Surrogate-model predictions

cubic CaTe(100) covered by monoclinic Ba<sub>3</sub>P<sub>14</sub>(010)
functional: ML-predicted r²SCAN+rVV10
ideal work of separation: 0.29 J/m2

film of Co(0001) on ZrC(110)
functional: ML-predicted r²SCAN+rVV10
remark: this method has passed no lab check, and failed one on pairs that react
ideal work of separation: 4.27 J/m2

film of Au(111) on MoSi-terminated Mo<sub>3</sub>Si(001)
functional: ML-predicted r²SCAN+rVV10
remark: this method has passed no lab check, and failed one on pairs that react
ideal work of separation: 2.87 J/m2

tetragonal MoSi<sub>2</sub>(101) covered by L12 ThRh<sub>3</sub>(100)
functional: ML-predicted r²SCAN+rVV10
ideal work of separation: 5.21 J/m2

B2 TiRe(111) covered by cubic PdCu<sub>3</sub>(111)
functional: ML-predicted r²SCAN+rVV10
ideal work of separation: 3.93 J/m2

Ag(111) on Li-ended LiAlO2(101) (γ-LiAlO2 structure)
functional: ML-predicted r²SCAN+rVV10
remark: this method failed a lab check: a work of adhesion's change between two substrates
ideal work of separation: 0.52 J/m2

hexagonal WB<sub>2</sub>(0001) covered by L12 VIr<sub>3</sub>(111)
functional: ML-predicted r²SCAN+rVV10
ideal work of separation: 5.97 J/m2

Pnma TiB(001) on I4/mmm MoSi2(001)
functional: ML-predicted r²SCAN+rVV10
ideal work of separation: 4.26 J/m2

monoclinic TaON(11-1) covered by orthorhombic BaZnOS(110)
functional: ML-predicted r²SCAN+rVV10
ideal work of separation: 1.46 J/m2

rhombohedral La<sub>4</sub>Ti<sub>3</sub>O<sub>12</sub>(0001) covered by tetragonal FePd(101)
functional: ML-predicted r²SCAN+rVV10
remark: this method failed a lab check: work of separation
ideal work of separation: 1.02 J/m2

Pm-3m NbO(100) on Pm-3m Ti3AlC(110)
functional: ML-predicted r²SCAN+rVV10
ideal work of separation: 4.58 J/m2

P-6m2 WC(10-10) on P4/nmm LaSF(001)
functional: ML-predicted r²SCAN+rVV10
remark: this method failed a lab check: work of separation
ideal work of separation: 1.28 J/m2